# Machine-learning estimates (not calculations)

* amorphous Al42Ta35Ge23 oxide: an ML model of a learned potential density ρ 4.78 g/cm3
* hexagonal ordered Hf$_{1.5}$Ti$_{1.5}$Al$_3$Sn$_2$Ir (P-62m): ML-DFT-r2SCAN heat of formation -0.53 eV atom⁻¹
* triclinic Ca$_2$Ga$_{10}$RhO$_{20}$ (P1): ML-DFT-r2SCAN average electron effective mass 15.9 m_0
* RbCoAsO4 (Pnma): ML-r²SCAN+U incompressibility 62 GPa
* orthorhombic Ba$_3$AsP(010) (Cmmm): ML-DFT-r2SCAN ionization energy 2.65 eV
* hexagonal SrHg$_3$Ti$_4$O$_{12}$ (P6$_3$/mcm), native mercury interstitial: ML-r²SCAN with HSE06 band edges (remark: further charges may be stable) (0/1-) defect level above the top of the valence band 2.79 eV
* hexagonal SrCo$_3$Rh$_3$As$_4$ (P-6m2): ML-DFT-r2SCAN heat of formation -0.47 eV atom⁻¹
* NiCuGe4O8 (P1): ML-r²SCAN+U average electron effective mass 1.27 m_0
* P42/mnm CoF2(100) on P63/mmc WSe2(0001): ML-r²SCAN+rVV10 with HSE06 band edges valence-band offset (CoF$_2$ minus WSe$_2$) -2.85 eV
* TaRhTe$_4$ bilayer: ML-r²SCAN+rVV10 (remark: this method failed a lab check) interlayer separation energy 0.356 J/m2
* Li2CaZrSiTe6 (P21/m): ML-DFT-r2SCAN effective hole mass 0.58 m_0
* InTe bilayer: ML-r²SCAN+rVV10 (remark: this method failed a lab check) interlayer separation energy 0.229 J/m2
* cubic Li$_{10}$ZnP$_4$ (P-43m), vacancy on the phosphorus sublattice: ML-r²SCAN with HSE06 band edges (remark: further charges may be stable) (1+/0) defect level above the top of the valence band 1.83 eV
* hexagonal Cs$_2$Te$_{12}$Pb$_{15}$Se$_8$ (P6$_3$mc): ML-DFT-r2SCAN electronic contribution to the dielectric constant from r2SCAN 13.7
* triclinic ordered Na$_2$Zn$_{0.75}$Cd$_{0.25}$Si (P-1): ML-DFT-HSE06 predicted energy gap 0.21 eV
* orthorhombic Mg$_2$InGa$_6$(102) (Immm): an ML model of the study of adsorption in HSE06+D4 (starting from r²SCAN's structures) energy of adsorption of sulfur from D4-corrected HSE06 -1.41 eV